All results below come from a machine-learned surrogate that estimates what the named method would give; none is a calculation or measurement. Some random noise has been added.

Within ML-HSE, the binding energy (positive if they attract) (between neutral defects) for the (Br_Si + B_Ge) complex in zinc-blende Si₀.₅Ge₀.₅ (ordered alloy phase) comes to about 1.2 eV.
For the pairing energy (neutral defects, positive if bound) for the Mg–Zn complex (Mg<sub>Si</sub>–Zn<sub>Si</sub>) in Si-I, the ML-HSE value is 1.43 eV.
Checked the ML-HSE E_bind (neutral defects, positive if bound) for the Bi_Si–Alᵢ complex in Si-I and got about -0.2 eV.
Turning to interstitial Cl bound to a vacancy whose nearest neighbours include four B in Si-I (remark: all defects neutral), the ML-HSE binding energy of the added interstitial amounts to 5.1 eV.
Based on ML-HSE, the binding energy (positive means attraction) for neutral defects for O_Ge-Nᵢ in zinc-blende SiGe (an ordered alloy) is estimated at about 2.8 eV.
Based on ML-HSE, the binding energy of the added interstitial for the vacancy-dopant cluster As2V in Si with the Zn interstitial attached (remark: all defects neutral) is estimated at 4.6 eV.
Using ML-HSE, we find that the capture energy (drop in energy on adding one neutral interstitial to the neutral cluster) for the B interstitial added to the As3V complex in diamond cubic silicon is 4.90 eV.
In the case of the complex formed by substitutional silver and the chromium interstitial in Ge, the binding energy Eb (positive = bound) for neutral pair from neutral constituents from ML-HSE is 1.7 eV.
ML-HSE | a Pt–Sb defect pair (PtSi–SbGe) in zinc-blende SiGe (ordered alloy structure) | association energy for neutral pair from neutral constituents (energy cost of separating the pair) | 1.42 eV
With ML-HSE, the binding energy (positive if they attract) (between neutral defects) for the (Li_Si–Zr_i) defect complex in Si-I is 2.9 eV.
With exchange and correlation described by ML-HSE, the capture energy (drop in energy on adding one neutral interstitial to the neutral cluster) for one Li atom in an interstitial position held at a vacancy whose nearest neighbours include four Al in Ge (germanium) is 1.08 eV.
With ML-HSE, the interstitial binding energy (relative to the existing neutral cluster and a distant neutral interstitial, positive if bound) for a complex of one vacancy and one Te on adjoining lattice sites in Ge (germanium) after capturing an extra Nb atom between lattice sites is 2.0 eV.
When a pair made of Na on the Si site and an interstitial B atom (Na_Si–B_i) in zinc-blende SiGe (ordered alloy phase) is treated with ML-HSE, the binding energy (positive if they attract) (between neutral defects) is 4.59 eV.
We consider Hf on Ge's site next to Nb on Ge's site in zinc-blende SiGe (F-43m, an ordered alloy), for which the ML-HSE binding energy (positive if they attract) (between neutral defects) is 1.00 eV.
Entry for C on Ge's site next to interstitial N in zinc-blende SiGe (F-43m, an ordered alloy): ML-HSE binding energy (positive if bound) for neutral pair from neutral constituents = 1.2 eV.
